Approximate values from a learned model for known or invented materials (not calculations)

CuTeClBr [P-1] was studied in ML-r2SCAN + spin-orbit coupling, where its electronic band gap at the r2SCAN+SOC level equals 0.51 eV. PbZrRb$_2$ [Cmcm, no. 63] was studied in ML-r2SCAN + spin-orbit coupling, where its electronic band gap at the r2SCAN+SOC level equals 0.34 eV. orthorhombic CsWAsO6 [Ima2] was studied in ML-r2SCAN + spin-orbit coupling, where its electronic band gap at the r2SCAN+SOC level equals 2.81 eV. Within ML-r2SCAN + spin-orbit coupling, AgK$_3$Te$_2$ [R$\bar{3}$c, no. 167] is found to have an electronic band gap at the r2SCAN+SOC level of 2.37 eV. Within ML-r2SCAN + spin-orbit coupling, Sr2Al2SiO7 [P21] is found to have an electronic band gap at the r2SCAN+SOC level of 4.94 eV. Pt$_2$Ga$_6$Se$_4$S$_7$ [P$\bar{1}$, no. 2] was studied in ML-r2SCAN + spin-orbit coupling, where its electronic band gap at the r2SCAN+SOC level equals 1.11 eV. Within ML-r2SCAN + spin-orbit coupling, CaCs$_6$S$_4$ [P6$_3$mc, no. 186] is found to have an electronic band gap at the r2SCAN+SOC level of 2.50 eV. Within ML-r2SCAN + spin-orbit coupling, K2HF [I4/mmm] is found to have an electronic band gap at the r2SCAN+SOC level of 4.47 eV.